Crystal & Space group & System & Method & Result \\
\hline
KMo5Se8 & Cm & (001) surface & ML-r2SCAN meta-GGA & E$_{ads}$(H) from r2SCAN 0.02 eV \\
trigonal Ba$_4$Ru$_5$Sb$_2$(11-20) & P3m1 & - & ML-RPBE & ΔE_N (RPBE) -0.63 eV \\
rhombohedral LiZrTiTaC$_2$Se$_2$(0001) & R-3m & - & an ML model of the study of adsorption in HSE06+D4 (starting from r2SCAN's structures) & HSE06-D4 adsorption energy of COOH -0.55 eV \\
orthorhombic Cr$_3$SiP$_4$(010) & Pmmm & - & ML-r2SCAN meta-GGA & r²SCAN adsorption energy of OH -0.78 eV \\
orthorhombic Zr$_4$Zn$_3$In(100) & Cmcm & - & ML-RPBE & ΔE_H (RPBE) -0.84 eV \\
SrYAgS3 & Cmcm & (010) surface & ML-RPBE & ΔE_O (RPBE) 1.48 eV \\
GaCoO3 & C2/m & (001) surface & an ML model of the study of adsorption in HSE06 (starting from r2SCAN's structures) & HSE06-calculated fluorine adsorption energy ΔE_F 0.51 eV \\
Ti2CuSb3 & P-4m2 & (112) surface & ML-RPBE & ΔE_H (RPBE) -0.22 eV \\
orthorhombic TiFeCoAg(001) & Pmma & - & ML-r2SCAN meta-GGA & E$_{ads}$(Cl) from r2SCAN -1.50 eV \\
monoclinic FeZn$_6$(310) & C2/m & - & ML-RPBE & ΔE_H (RPBE) -0.14 eV \\
Ti3TlVTeO11 & Ima2 & (010) surface & ML-RPBE & ΔE_O (RPBE) 2.34 eV \\
hexagonal Nb$_2$CrCo$_3$(10-10) & P6$_3$/mmc & - & ML-BEEF-vdW, on RPBE's structures & S adsorption energy (BEEF-vdW) -3.10 eV \\